Machine-learning estimates, not calculations

{"formula": "monoclinic HfO2", "sg": "P21/c", "case": "N on O's site next to P on Hf's site", "xc": "ML-predicted HSE", "association energy (N_O (q = -1) + P_Hf (q = -1) → (N_O–P_Hf) (q = -2), positive means attraction) [eV]": 0.24}
{"formula": "α-quartz silicon(IV) oxide", "sg": "No. 154", "case": "defect pair of the oxygen vacancy and a copper interstitial", "xc": "surrogate HSE", "association energy (p-type limit, EF = Ev, positive means attraction) [eV]": -2.41}
{"formula": "3C-carborundum", "sg": "No. 216", "case": "defect pair of bismuth at the carbon position and an oxygen interstitial", "xc": "estimated HSE", "association energy (Bi_C (q = 0) + O_i (q = 0) → (Bi_C–O_i) (q = 0), positive means attraction) [eV]": 0.14}